A fitted model's guesses for known or invented materials (not calculations):

compound, space group, system, theory, E_ad of N using RPBE [eV]
FeNi23P8, P4/mmm, (111) slab, ML-RPBE, 0.0